ML estimates for materials that may not exist

We ran ML-r2SCAN+rVV10 on K$_{4}$PtP$_{2}$S$_{8}$ (#229) and found that its cohesive energy is 3.7 eV/atom.
We ran ML-DFT (r2SCAN) on Ti5AgRu6 (Immm) and found that its cohesive energy is 5.9 eV/atom.
When MoO$_{6}$ (#176) is calculated with ML-DFT (r2SCAN), the cohesive energy is 4.4 eV/atom.
When Hf6NiAl2 (P-62m) is calculated with ML-DFT (r2SCAN), the cohesive energy is 5.9 eV/atom.